Rough figures, taken from calculations and perturbed at random.

The table lists the approximate r²SCAN (+1/0) donor level above the valence band for a substitutional B impurity at the Ga site neighboring the N self-interstitial in wurtzite gallium nitride (P6_3mc) as 1.04 eV.
In this work, the (+1/-1) transition level above the valence band for a H interstitial defect in hexagonal lanthanum oxide (P-3m1) at the approximate HSE level is about 3.91 eV.
Approximate HSE predicts the (+5/+3) transition level above the valence band for a substitutional Nb impurity at the Hf site neighboring a substitutional S impurity at the O site in monoclinic hafnium oxide (remark: a level of Nb_Hf–S_O may be missing) to be about 1.6 eV.
For the (+2/+1) double donor level above the valence band for a substitutional Y impurity at the Hf site neighboring a substitutional Y impurity at the Hf site in hafnium oxide (HfO2) (Pca2_1) (remark: the host may rearrange around Y_Hf–Y_Hf(+2); the host may rearrange around Y_Hf–Y_Hf(+1)), the approximate HSE value is 1.1 eV.
According to approximate HSE, the (0/-2) transition level above the valence band for a missing Zn atom neighboring a missing Zn atom in zinc telluride (ZnTe) (F-43m) (remark: the host may rearrange around v_Zn–v_Zn(0); v_Zn–v_Zn can rearrange into a lower defect) equals about 0.70 eV.
Question: For a substitutional Cu impurity at the Ga site neighboring a Li interstitial defect in zincblende gallium arsenide, what is the (0/-1) acceptor level above the valence band in approximate HSE? Answer: -0.25 eV.
Note that the approximate HSE (+1/0) donor level above the valence band for a substitutional Al impurity at the Ga site neighboring a substitutional As impurity at the N site in wurtzite gallium nitride is 0.9 eV.
For a substitutional N impurity at the O site neighboring a substitutional Sn impurity at the Si site in α-quartz silica (P3_221) (remark: the host may rearrange around N_O–Sn_Si(+3); N_O–Sn_Si(+3) may not be converged; the host may rearrange around N_O–Sn_Si(+2)), the approximate PBE0 (+3/+2) triple donor level above the valence band is about -0.06 eV.
The (0/-1) acceptor level above the valence band for P on Si's site next to a vacancy of Ge in zinc-blende SiGe (F-43m, an ordered alloy) (remark: P_Si–v_Ge(0) can rearrange into a lower defect; P_Si–v_Ge(-1) can rearrange into a lower defect), according to approximate HSE, is 0.34 eV.
The approximate r²SCAN data give the (0/-1) acceptor level above the valence band for a substitutional C impurity at the O site neighboring a K interstitial defect in alpha-quartz silica (P3_221) as 3.8 eV.
According to approximate r²SCAN, the (+3/0) transition level above the valence band for a substitutional Ag impurity at the Zn site neighboring a substitutional S impurity at the O site in wurtzite zinc oxide equals about 0.07 eV.
Approximate HSE | a substitutional P impurity at the Si site neighboring antisite Si on the N sublattice in beta-silicon nitride (remark: some electrons of P_Si–Si_N(-3) may be the host's own; some electrons of P_Si–Si_N(-4) may be the host's own; P_Si–Si_N(-4) may not be converged; P_Si–Si_N can rearrange into a lower defect; the host may rearrange around P_Si–Si_N(-4)) | (-3/-4) transition level above the valence band | about 5.2 eV
The entry for a substitutional As impurity at the Ge site neighboring a H interstitial defect in rutile germanium dioxide (P4_2/mnm) records the approximate HSE (+2/0) transition level above the valence band as 3.02 eV.
Turning to C on Si's site in alpha-quartz SiO2 (P3221), the approximate HSE (+1/0) donor level above the valence band amounts to 1.09 eV.
Approximate r²SCAN | a substitutional C impurity at the N site neighboring a substitutional Zn impurity at the Al site in wurtzite aluminum nitride | (0/-1) acceptor level above the valence band | 1.19 eV
With exchange and correlation described by approximate r²SCAN, the (-1/-2) double acceptor level above the valence band for a substitutional Mg impurity at the B site neighboring a missing N atom in h-boron nitride is 5.1 eV.
The (+1/0) donor level above the valence band that approximate PBE0 assigns to a substitutional Ti impurity at the Hf site neighboring a missing Hf atom in hafnon (hafnium silicate) (remark: the host may rearrange around Ti_Hf–v_Hf(+1)) is about 1.0 eV.
Q: What is the approximate r²SCAN (-1/-2) double acceptor level above the valence band for a missing O atom in monoclinic hafnium oxide? A: 4.38 eV.
